Surrogate-model predictions

Compound; Method; Work of separation [J/m²]
Cu2ZnSiTe4 (110)/CuAlTe2 (110) interface; ML-estimated r2SCAN+rVV10; 0.7